All results below come from a machine-learned surrogate that estimates what the named method would give; none is a calculation or measurement. Some random noise has been added.

Based on ML-predicted r2SCAN+rVV10, the work of separation (relaxed separated slabs minus the joined interface, per unit area, with the impurity on its preferred side) for Co(0001) in contact with fluorite-type CeO2(111) across an interface containing 11.8 atoms/nm² of F (remark: this method failed a lab check: a work of adhesion's change between two substrates) is estimated at about 1.1 J/m2.
In ML-predicted r2SCAN+rVV10, the separation energy per unit area (after relaxation, impurity kept on the side that minimizes the energy) associated with RuAl(110) in contact with orthorhombic perovskite-type YAlO3(100) across an interface containing S at a dose of 5.3e14 cm^-2 (remark: this method failed a lab check: a work of adhesion's change between two substrates) is 0.60 J/m².
Evaluating the interfacial work of separation (both surfaces relaxed, impurity retained by the one that binds it more strongly) for a film of Ag(111) on Fe2P-type Pd2Si(11-21) with 12.2 C atoms per square nanometre at the interface (remark: this method has passed no lab check, and failed one on pairs that react) with ML-predicted r2SCAN+rVV10 gives about 1.3 J/m².
When an interface holding 13.1 atoms of O per square nanometre between Cr(110) and TaC(110) (rock salt structure) (remark: not checked against measurements) is treated with ML-predicted r2SCAN, the relaxed work of separation is about 1.75 J/m2.
If you need the impurity-modified work of separation for Sb(0001)/Hf-ended HfB2(0001) (aluminium diboride structure) with F at a coverage of 1.57 ML between film and substrate (remark: not checked against measurements), ML-predicted r2SCAN gives 0.08 J/m2.
Checked the ML-predicted r2SCAN+rVV10 relaxed work of separation (impurity left on the energetically preferred surface) for the Pt(111)-on-rutile-type GeO2(110) interface carrying 1.3e15 atoms/cm² of C (remark: this method failed a lab check: a work of adhesion's change between two substrates) and got 0.9 J/m².
